Surrogate-model predictions for materials that may not exist.

Q: What does ML-HSE06 give for CdGa2I2Br2 in C2/m?
A: The predicted band-gap energy is 2.82 eV.

Q: What does ML-r2SCAN give for Sc$_{32}$In$_{15}$Sb$_{15}$Te$_{2}$ in No. 164?
A: The predicted band-gap energy is 0.00 eV.

Q: What does ML-r2SCAN with HSE06 band edges give for a Te-for-Sb substitution in Ti$_{2}$FePtSb$_{2}$ in No. 122 (remark: further charges may be stable)?
A: The charge-state transition level (0/+) referenced to the VBM is 1.45 eV.

Q: What does ML-TASK give for ordered Mg$_{0.5}$Zn$_{0.5}$S in No. 115?
A: The predicted band-gap energy is 4.54 eV.

Task: estimate the ML-r2SCAN result for SrFeSi$_{2}$O$_{6}$ in No. 2.
Answer: G-modulus 43.0 GPa

Q: What does ML-r2SCAN give for the neutral Ge vacancy in ZrGe$_{3}$ in No. 63 (in the germanium-rich limit)?
A: The defect formation energy is 0.83 eV.

Q: What does an ML model of the study of adsorption in HSE06+D4 (starting from r2SCAN's structures) give for the (001) surface of Ta$_{2}$Cr$_{7}$MnAs$_{6}$S$_{2}$ in No. 2?
A: The adsorption energy of fluorine from HSE06 with the D4 dispersion correction is -0.80 eV.

Q: What does ML-r2SCAN+rVV10 give for amorphous La55Hf30Si15 oxide (remark: a learned potential made the glass)?
A: The per-atom formation energy is -3.67 eV atom⁻¹.

Q: What does ML-r2SCAN+rVV10 give for C$_{17}$H$_{14}$FClO$_{2}$S in No. 2?
A: The hole effective mass m$_{p}$* is 10.7 m0.

Task: estimate the ML-r2SCAN result for Mn$_{4}$Sb$_{6}$ON$_{12}$ in No. 217 (at T = 300 K).
Answer: κ$_{L}$ (isotopically pure) 12.6 W m-1 K-1

Q: What does ML-r2SCAN give for MgBO$_{2}$F in No. 29 (remark: without LO-TO splitting)?
A: The highest-frequency Γ mode without LO–TO splitting is 1458 1/cm.

Task: estimate the ML-r2SCAN+rVV10 result for amorphous Si77N23 oxide (remark: a learned potential made the glass).
Answer: per-atom formation energy -2.68 eV atom⁻¹

Q: What does ML-r2SCAN+rVV10 with HSE06 band edges give for a Mg-for-Bi substitution in BiScS$_{3}$ in No. 11 (remark: further charges may be stable)?
A: The acceptor ionization energy (-/0) is 0.07 eV.

Q: What does ML-r2SCAN give for the (110) surface of Ba$_{2}$Nb$_{2}$O$_{7}$ in No. 227?
A: The ionisation energy is 4.49 eV.

Q: What does ML-DD-RSH-CAM give for a Zr-for-Sc substitution in ordered Sc$_{2}$Se$_{0.5}$S$_{2.5}$ in No. 12 (remark: further charges may be stable)?
A: The acceptor ionization energy (-/0) is 1.75 eV.

Q: What does an ML model of a dielectric-dependent hybrid + SOC give for the interface of Pb$_{0.5}$Sr$_{0.5}$HfO$_{3}$ with KTaO$_{3}$, strained to SrTiO$_{3}$ (001) (remark: this method failed a lab check)?
A: The valence band offset (first layer relative to the second layer) is 1.20 eV.

Q: What does ML-HSE06 give for CsRb$_{3}$(SeH)$_{2}$I$_{2}$ in No. 166?
A: The predicted band-gap energy is 4.12 eV.

Task: estimate the ML-HSE06 result for the (0001) surface of Na$_{8}$Se$_{3}$SO$_{12}$ in No. 147 (from the bulk band edges).
Answer: ionisation energy 6.06 eV

Task: estimate the ML-r2SCAN+rVV10 result for a-Te$_{0.5}$As$_{0.24}$Sb$_{0.21}$Se$_{0.05}$ (remark: a learned potential made the glass).
Answer: per-atom formation energy 0.05 eV atom⁻¹

Task: estimate the ML-r2SCAN+rVV10 with HSE06 band edges result for a tetragonal Ti$_{5}$Te$_{4}$ (110) contact to tetragonal BaTiO$_{3}$ (100) (remark: this method failed a lab check).
Answer: Schottky barrier Φ$_{n}$ 0.09 eV

Q: What does ML-r2SCAN+rVV10 give for amorphous Al68Mg23Y9 oxide (remark: a learned potential made the glass)?
A: The mass density (ρ) is 3.30 g cm⁻³.

Q: What does an ML model of a learned potential give for amorphous As25Si5Te70?
A: The mass density (ρ) is 5.38 g cm⁻³.

Q: What does ML-r2SCAN give for crystalline RuAl on amorphous Al2O3 (remark: a learned potential made the glass; this method failed a lab check)?
A: The effective work function is 4.42 eV.

Task: estimate the ML-HSE06 + SOC result for AlAs0.6875Sb0.3125/In0.5Al0.25Ga0.25As on InAs0.625P0.375(001) (remark: this method failed a lab check).
Answer: conduction band offset (second layer relative to the first layer) -0.56 eV